A fitted model's guesses for possibly hypothetical materials (not first-principles results).

ML-DFT-r2SCAN gives Ba19In2As3Au5 [C2/c] a colour parameter L* of 68.
ML-DFT-r2SCAN predicts that HfZr$_3$Sn$_2$C$_2$ [P3m1] has a colour parameter L* of 75.
ML-DFT-r2SCAN gives Cu3O2F [Immm] a colour parameter L* of 57.
ML-DFT-r2SCAN gives Sc5Ru4Al [P4/mmm] a colour parameter L* of 72.
ML-DFT-r2SCAN predicts that Mg$_3$MnFe$_2$Si$_3$ [P$\bar{6}$2m] has a colour parameter L* of 77.
ML-DFT-r2SCAN gives K$_4$LiCd$_3$F$_{12}$ [Im$\bar{3}$m] a colour parameter L* of 29.
ML-DFT-r2SCAN predicts that Y$_2$La$_5$Ga$_2$As [P4/mbm] has a colour parameter L* of 78.
ML-DFT-r2SCAN predicts that Y15AlSi20 [Immm] has a colour parameter L* of 77.